Calculated results with some random noise added

Task: estimate the approximate HSE06 result for the nearest-neighbour configuration of Cd substituting for Ga and interstitial F in wurtzite GaN (remark: Cd_Ga–F_i can rearrange into a lower defect).
Answer: -1/-2 transition level relative to the CBM (downward) 2.25 eV

Task: estimate the approximate HSE06 result for La on Hf's site next to N on O's site in polar orthorhombic HfO2.
Answer: +2/+1 charge-state transition energy above the VBM 2.31 eV

Q: What does approximate HSE06 give for fluorine substituting for oxygen paired with an oxygen vacancy in α-Al2O3 (R-3c)?
A: The charge-conserving binding energy for F_O(+1) + v_O(0) → F_O–v_O(+1) is 0.1 eV.

Task: estimate the approximate HSE06 result for the Mg_Si-V_Si complex in 4H-SiC (P63mc) (remark: Mg_Si–v_Si(0) can rearrange into a lower defect; Mg_Si–v_Si can rearrange into a lower defect; v_Si can rearrange into a lower defect).
Answer: charge-neutral pair binding energy 1.18 eV